Neural-network predictions for possibly hypothetical materials (not first-principles results).

| formula | symmetry | functional | imaginary part of the dielectric constant due to interband transitions at 1.25 eV |
|---|---|---|---|
| monoclinic La<sub>2</sub>AgSn<sub>2</sub> | C2/m | ML-DFT (r2SCAN) | 21 |
| La2TiIr4Ge3 | P-4m2 | ML-DFT (r2SCAN) | 21 |
| cubic Ca<sub>4</sub>CuNi<sub>12</sub> | Im-3m | ML-DFT (r2SCAN) | 30 |
| hexagonal Zr<sub>3</sub>Ni<sub>2</sub>RhAl<sub>3</sub> | P-62m | ML-DFT (r2SCAN) | 22 |
| orthorhombic Zr<sub>6</sub>Nb<sub>3</sub>Al<sub>2</sub>B<sub>13</sub> | Pmmm | ML-DFT (r2SCAN) | 28 |
| tetragonal RhBi<sub>3</sub>F | P4<sub>2</sub>/m | ML-r²SCAN+rVV10 | 20 |
| monoclinic Y<sub>2</sub>Pd<sub>3</sub>Zn<sub>4</sub> | C2/m | ML-DFT (r2SCAN) | 31 |
| trigonal Pa<sub>3</sub>Mg<sub>2</sub>Pd<sub>4</sub> | P-3m1 | ML-DFT (r2SCAN) | 36 |
| MgHfAs2 | R-3m | ML-DFT (r2SCAN) | 10 |
| Y3GeIr8 | R3m | ML-DFT (r2SCAN) | 50 |
| BaAu4Ga | C2/m | ML-DFT (r2SCAN) | 33 |
| LaCo2 | P4332 | ML-DFT (r2SCAN) | 37 |
| La2AuSn | Amm2 | ML-DFT (r2SCAN) | 23 |
| hexagonal ZrFe<sub>9</sub>Sn<sub>6</sub>Bi | P6/mmm | ML-DFT (r2SCAN) | 31 |
| cubic LuHfMgCu<sub>3</sub>Ni | F-43m | ML-DFT (r2SCAN) | 20 |
| tetragonal Mg<sub>3</sub>Zn<sub>2</sub>Ga | P4/mmm | ML-DFT (r2SCAN) | 18 |